Approximate values: calculated results with some random noise added.

The approximate r2SCAN+rVV10 result for the work of separation (WoS) of a film of rhombohedral MoB2 (10-14) on orthorhombic Ba3P4 (010) (remark: this method failed a lab check: work of separation) is about 1.6 J/m².
The entry for a film of cubic MgAu (110) on orthorhombic Nb5B6 (010) records the approximate r2SCAN+rVV10 work of separation (WoS) as about 2.93 J/m².
The table lists the approximate r2SCAN+rVV10 interfacial cleavage energy for an Au (001)/Ta2O5 (111) (B-type pentoxide structure) stack (remark: this method failed a lab check: a work of adhesion's change between two substrates) as about 0.57 J/m².
Based on approximate r2SCAN+rVV10, the work of separation (WoS) for C2/m Hf2Te(100) on P63/mmc Ti3Al(0001) is estimated at about 3.18 J/m².
Property: work of separation (WoS); system: C2/c Nb2O5(100) on I-42d CuInSe2(101); approximate r2SCAN+rVV10 value: about 0.48 J/m².
Approximate r2SCAN+rVV10 puts the work of separation (WoS) for a film of monoclinic SrBiO3 (010) on cubic TiNiSn (110) at about 3.7 J/m².
Here the work of separation (WoS) for a film of orthorhombic AuSn4 (001) on cubic RbBr (100) (remark: this method failed a lab check: work of separation) is given by approximate r2SCAN+rVV10 as 0.0 J/m².
Using approximate r2SCAN+rVV10, we find that the work of separation (WoS) for a film of orthorhombic LaBO3 (101) on orthorhombic Si2N2O (110) is about 2.03 J/m².
Checked the approximate r2SCAN+rVV10 work of separation (WoS) for a film of hexagonal MoS2 (0001) on rhombohedral NaScO2 (0001) and got 0.53 J/m².
In approximate r2SCAN+rVV10, the work of separation (WoS) associated with Fm-3m La(100) on I4/mmm Sr3Ti2O7(001) (remark: this method failed a lab check: work of separation) is 1.3 J/m².
The entry for a film of cubic YN (100) on cubic MgO (100) records the approximate r2SCAN+rVV10 work of separation (WoS) as 0.60 J/m².
Q: What is the approximate r2SCAN+rVV10 interfacial cleavage energy for a Cu (001)/Si-terminated Mo3Si (110) (A15 structure) stack? A: 3.21 J/m².
If approximate r2SCAN+rVV10 is used for a film of orthorhombic Ta3N5 (110) on monoclinic InGa3N4 (010) [wurtzite (11-20)], the resulting work of separation (WoS) is about 1.5 J/m².
Method: approximate r2SCAN+rVV10; property: work of separation (WoS); structure: a film of tetragonal HfSiS (001) on cubic NbO (110); value: about 0.9 J/m².
Here the work of separation (WoS) for I4/mcm Cr5B3(112) on P-3m1 BaMg2P2(0001) (remark: this method failed a lab check: work of separation) is given by approximate r2SCAN+rVV10 as 2.09 J/m².
This section concerns a film of cubic YNi2 (100) on cubic CaS (100) (remark: this method failed a lab check: work of separation), whose work of separation (WoS) in approximate r2SCAN+rVV10 is about 1.17 J/m².
For P-3m1 CaCd2Sb2(0001) on Fm-3m ZrO2(111), the work of separation (WoS) at the approximate r2SCAN+rVV10 level of theory is about 0.3 J/m².
